Calculated results with some random noise added

Within approximate r2SCAN, In substituting Ni and migrating via a Ni vacancy in fluorite-type NiSi2 (remark: In r2SCAN the search met a form with two or more host atoms on other elements' sites, 3.3 eV under the path's top) is found to have a migration barrier (in all three dimensions) of 4.29 eV.
Vacancy-mediated Cl_O (V_O partner) in charge state +3 in rutile SnO2 was studied in approximate r2SCAN, where its diffusion barrier (in all three dimensions) equals 1.79 eV.
Tin migration by the interstitial mechanism in SiC (space group P63mc) (4H, charge +2) was studied in approximate r2SCAN, where its migration enthalpy (within the (0 0 1) plane) equals 3.63 eV.
The 0 state of Si_int in ZnTe (zinc-blende) was studied in approximate r2SCAN, where its energy barrier for diffusion (excluding formation) (in all three dimensions) equals 0.99 eV.
Within approximate r2SCAN, Mg_Ga + V_Ga complex in the -4 charge state in GaSb (zinc-blende) (remark: The guest and the vacancy have formal charges of one sign, so they may repel, and be kept together only by the definition; In r2SCAN a form with the empty site further from the guest, or the host further rearranged, lies up to 0.1 eV below the lowest compact form; The r2SCAN search in 128 sites also met a path whose top is at only about 1.6 eV) is found to have a migration barrier (in all three dimensions) of 1.78 eV.
The Ge interstitial carrying total charge +4 in AlN (wurtzite) was studied in approximate r2SCAN (remark: In r2SCAN a form with the displaced host atom further from the guest, or the host further rearranged, lies up to 0.5 eV below the lowest compact form), where its kinetic barrier to long-range diffusion (within the (0 0 1) plane) equals 2.08 eV.
Within approximate HSE06, F_O + V_O complex, q = +1 in β-Ga2O3 is found to have a rate-limiting migration barrier (along [0 1 0]) of 3.33 eV.
Within approximate r2SCAN, Ta migration by the interstitial mechanism in BAs (space group F-43m) (zinc-blende, charge +1) is found to have a rate-limiting migration barrier (in all three dimensions) of 2.82 eV.